a-Si0.48Y0.29Al0.23OxNy (N/(N+O) = 0.32); ML-r2SCAN+rVV10 (remark: a learned potential made the glass); density 3.64 g/cm³
a-Si0.73La0.27OxNy (N/(N+O) = 0.12); ML-r2SCAN+rVV10 (remark: a learned potential made the glass); density 3.71 g/cm³
a-As4S8Se88; ML-r2SCAN+rVV10 (remark: a learned potential made the glass); density 4.03 g/cm³
B17Co73Ge10 metallic glass; ML-DFT-r2SCAN (remark: a learned potential made the glass); density 8.42 g/cm³